Machine-learning estimates for known or invented materials (not simulated directly)

According to an ML model of the study of adsorption in HSE06+D4 (starting from r2SCAN's structures), the (10-10) surface of CaLa3Ir8 in P-3m1 has a HSE06-D4 adsorption energy of CO of -3.2 eV.